Crystal; Space group; Theory; Surface energy per unit area [J/m²]
TaSb(20-21) surface; P-6m2; ML-r2SCAN+rVV10; 1.80